Crystal  Method  Unrelaxed work of separation [J/m²]
1L GaS supported on Pd(111)  ML-r2SCAN+rVV10  1.16
1L ZrSe2 supported on TaSe2  ML-r2SCAN+rVV10  0.26
monolayer MoSi2N4 on Cr(110)  ML-r2SCAN+rVV10  0.98
1L MoSSe (S side down) supported on TiSe2  ML-r2SCAN+rVV10  0.28